crystal; symmetry; case; functional; remark; result
Ca2LaNbO6; #146; cerium substitutional on calcium; ML-r²SCAN with HSE06 band edges; further charges may be stable; (0/+1) defect level above the top of the valence band 4.61 eV
AlGaAs (Al content 31.25%)/SiGe (Ge content 59.375%) heterostructure (substrate: ZnSe(001)); -; -; ML-HSE06 + SOC; this method failed a lab check; valence band discontinuity ΔE_v (positive if higher in Al0.3125Ga0.6875As) -0.48 eV
Sr4Hf5Si4O22; #12; (110) facet; ML-r²SCAN; -; surface energy per unit area 1.28 J m-2
PdAs2(110) [Pa-3] on top of PbF4(001) [I4/mmm]; -; -; ML-r²SCAN+rVV10 with HSE06 band edges; this method failed a lab check; E_c − E_F at the interface 0.00 eV
Ca4AgTe5; #87; vacancy-mediated tellurium self-diffusion, path: the easiest; ML-r²SCAN on a learned potential's paths; -; migration barrier 0.92 eV
NbAl on amorphous ZrO2; -; -; ML-r²SCAN; a learned potential made the glass; unrelaxed work of separation 2.31 J m-2
Fr3AmF7; #9; -; ML-HSE; -; estimated E_g 3.21 eV
Mg2MnPdF12; #2; -; ML-r²SCAN+U and HSE06; -; optical permittivity ε_opt 2.55
TaV2W; #83; -; ML-r²SCAN; -; enthalpy of formation -0.02 eV atom⁻¹
Ti(0001) on AlF3(10−10) (rhombohedral trifluoride structure); -; -; ML-r²SCAN+rVV10; this method failed a lab check; interfacial work of separation 1.45 J m-2
amorphous SnGeSeS (atomic ratio Sn:Ge:Se:S = 19:37:37:7); -; -; an ML model of a learned potential; -; density (d) 4.93 g/cm³
amorphous GeTeS (atomic ratio Ge:Te:S = 36:40:24); -; -; ML-r²SCAN+rVV10; a learned potential made the glass; mass per unit volume 4.60 g/cm³
Ca7Sn2As10; #194; (0001) facet; ML-RPBE; -; N adsorption energy (RPBE) 0.91 eV
InNbO4(110) [P2/c]/CuAlS2(101) [I-42d] junction, fit 2; -; -; ML-r²SCAN+rVV10 with HSE06 band edges; -; valence band discontinuity ΔE_v (positive if higher in InNbO4) -2.98 eV
Y5Rh2Te2; #64; -; ML-r²SCAN; -; shear modulus μ 25.7 GPa
SrFe6Si6; #71; (010) facet; ML-r²SCAN; -; r²SCAN adsorption energy of Cl -1.97 eV
crystalline HfSc/a-ZrO2 stack, interfacial oxygen 2 nm⁻²; -; -; ML-r²SCAN; "a learned potential made the glass; this method failed a lab check"; effective metal work function 3.44 eV
PbY4N3; #194; -; ML-r²SCAN, from the Fermi surface; -; average plasma frequency ω_p 3.49 eV
MnPbO4; #109; -; ML-HSE; -; optical permittivity ε_opt 6.89
MnAgHF3; Pmmm; -; ML-r²SCAN+U; without LO-TO splitting; highest optical phonon frequency at Γ 2022 1/cm
Mn3Mo/a-HfO2 stack, interfacial oxygen 4.5 nm⁻²; -; -; ML-r²SCAN; a learned potential made the glass; unrelaxed work of separation 2.90 J m-2
SrCa4Sn3O11; #13; -; ML-r²SCAN and HSE06; -; optical permittivity ε_opt 3.53
C14H14INO; P-1; -; ML-r²SCAN+rVV10; -; hole mass 7.2 m0
Tl2PdBr4F2; C2/m; -; ML-r²SCAN+rVV10; -; estimated E_g 0.61 eV